Machine-learning estimates, not calculations

[ML-estimated r²SCAN+rVV10] L12 ThRh3(100)/cubic ScPt3(100): work of separation = 5.41 J/m²
[ML-estimated r²SCAN+rVV10] P63/mcm Y5Ge3(10-10) on Immm V3B4(110): work of separation = 3.12 J/m²
[ML-estimated r²SCAN+rVV10] cubic LaMg(110)/rhombohedral NaTmS2(10-14) (remark: this method failed a lab check: work of separation): work of separation = 1.28 J/m²
[ML-estimated r²SCAN+rVV10] Fm-3m Ni(110) on Pm-3m SrMnO3(110) (remark: this method failed a lab check: work of separation): work of separation = 2.08 J/m²
[ML-estimated r²SCAN+rVV10] orthorhombic V6Si5(110)/trigonal SrMg2Sb2(10-11) (remark: this method failed a lab check: work of separation): work of separation = 1.45 J/m²
[ML-estimated r²SCAN+rVV10] C2/c Cu6Sn5(110) on I-42d AgGaS2(110) (remark: this method failed a lab check: work of separation): work of separation = 1.09 J/m²
[ML-estimated r²SCAN+rVV10] γ-Ni(110)/orthorhombic CrB(021): work of separation = 5.82 J/m²
[ML-estimated r²SCAN+rVV10] orthorhombic Zr2Se(100)/face-centered cubic Au(110): work of separation = 2.24 J/m²
[ML-estimated r²SCAN+rVV10] cubic LaB6(111)/hexagonal MoTe2(0001) (remark: this method failed a lab check: work of separation): work of separation = 0.46 J/m²
[ML-estimated r²SCAN+rVV10] antifluorite K2S(111)/cubic K2O(111): work of separation = 0.3 J/m²
[ML-estimated r²SCAN+rVV10] rhombohedral GeSb2Te4(0001)/palmierite-type Sr3V2O8(0001): work of separation = 0.31 J/m²
[ML-estimated r²SCAN+rVV10] P-62m CaAgAs(10-10) on R-3m Bi2Te2Se(0001): work of separation = 0.7 J/m²
[ML-estimated r²SCAN+rVV10] hexagonal ScTe(10-11)/tetragonal CuAu(001): work of separation = 2.47 J/m²
[ML-estimated r²SCAN+rVV10] B2 SmRh(100)/orthorhombic PdGe(111): work of separation = 3.56 J/m²
[ML-estimated r²SCAN+rVV10] cubic Ge(110)/tetragonal SrAu2O4(110): work of separation = 2.62 J/m²
[ML-estimated r²SCAN+rVV10] tetragonal TaRu(111)/cubic ZrO2(111) (remark: this method failed a lab check: work of separation): work of separation = 1.86 J/m²